Estimates for ideal, clean interfaces

[ML-r²SCAN+rVV10] Nb3Si2(110) (P4/mbm) grown on Co2AlSi2(0001) (P-3m1): separation work = 4.09 J m-2
[ML-r²SCAN+rVV10] GeO2(100) (P42/mnm) grown on NiO(100) (Fm-3m): separation work = 1.13 J m-2
[ML-r²SCAN+rVV10] GeSe(001) (Pnma) grown on CdSe(110) (F-43m): separation work = 0.29 J m-2
[ML-r²SCAN+rVV10] NiSi(011) (Pnma) grown on PtAl(100) (P213): separation work = 2.58 J m-2
[ML-r²SCAN+rVV10] Nb3B4(001) (Immm) grown on PtCoO2(0001) (R-3m): separation work = 6.48 J m-2
[ML-r²SCAN+rVV10] Bi2Al4O9(010) (Pbam) grown on ZnSe(110) (F-43m): separation work = 0.41 J m-2
[ML-r²SCAN+rVV10] RbBr(100) (Fm-3m) grown on MgCN2(01-12) (R-3m): separation work = 0.4 J m-2
[ML-r²SCAN+rVV10] Sn(100) (I41/amd) grown on MnBi(10-10) (P63/mmc): separation work = 0.92 J m-2
[ML-r²SCAN+rVV10] LaZn5(0001) (P6/mmm) grown on Sr3V2O8(0001) (R-3m) (remark: this method failed a lab check: work of separation): separation work = 1.02 J m-2
[ML-r²SCAN+rVV10] RuB2(110) (Pmmn) grown on SrZn2As2(10-11) (P-3m1) (remark: this method failed a lab check: work of separation): separation work = 1.29 J m-2
[ML-r²SCAN+rVV10] GaF3(0001) (R-3c) grown on BiF3(101) (Pnma): separation work = 0.62 J m-2
[ML-r²SCAN+rVV10] TbMg(100) (Pm-3m) grown on CaH2(011) (Pnma) (remark: this method failed a lab check: work of separation): separation work = 1.62 J m-2